Machine-learning estimates, not calculations

## germanium dioxide [P4₂/mnm], Fe diffusing interstitially, rutile, 3+ charge state
ML-estimated HSE06 results
migration barrier: 0.93 eV

## tetragonal tin monoxide, Mn-Ti pair (MnSn–TiSn)
ML-HSE06 results
binding energy (positive if they attract) (Mn_Sn(0) + Ti_Sn(0) → Mn_Sn–Ti_Sn(0)): 0.07 eV

## wurtzite gallium nitride, Y-Li pair (Y_Ga–Liᵢ)
ML-HSE06 results
binding energy (positive if they attract) (between neutral defects): 0.11 eV

## diamond cubic Si [Fd-3m], Ag on Si's site next to Ga on Si's site
ML-estimated HSE06 results
binding energy (positive if they attract) (Ag_Si(+1) + Ga_Si(-1) + h⁺ → Ag_Si–Ga_Si(+1)): 1.28 eV

## rutile SnO2, Re on Sn's site next to interstitial Ni
estimated HSE06 results
remark: shallow levels aren't counted
transition level above valence band (+1/0): 2.76 eV

## 4H-silicon carbide [P6₃mc], Mg-Cl pair (Mg_Si–Clᵢ)
surrogate HSE06 results
binding energy (positive if they attract) (Mg_Si(0) + Cl_i(+1) → Mg_Si–Cl_i(+1)): 1.4 eV

## β-gallium oxide [C2/m], Re-Fe pair (Re_Ga–Feᵢ)
ML-HSE06 results
remark: shallow levels aren't counted
transition level above valence band (+1/0): 3.7 eV

## zinc-blende Si₀.₅Ge₀.₅ [F4̄3m], As-vacancy pair (AsGe–VSi), alloy with ordered site occupancy
ML-predicted HSE06 results
binding energy (positive if they attract) (As_Ge(+1) + v_Si(-3) + e⁻ → As_Ge–v_Si(-3)): 1.64 eV

## MoS2 [P63/mmc], Be migration by the interstitial mechanism, bulk 2H, charge 0
estimated r2SCAN results
migration barrier: 0.96 eV

## alpha-alumina, Be-Re pair (BeAl–ReAl)
estimated HSE06 results
binding energy (positive if they attract) (Be_Al(-1) + Re_Al(+1) → Be_Al–Re_Al(0)): 0.72 eV

## wurtzite AlN [P63mc], Fe on Al's site next to La on Al's site
surrogate HSE06 results
binding energy (positive if they attract) (Fe_Al(-1) + La_Al(0) → Fe_Al–La_Al(-1)): 0.22 eV

## carbon [Fd3̄m], Mg-Mn pair (Mg_C–Mnᵢ)
ML-estimated HSE06 results
remark: shallow levels aren't counted
transition level above valence band (+1/0): 2.31 eV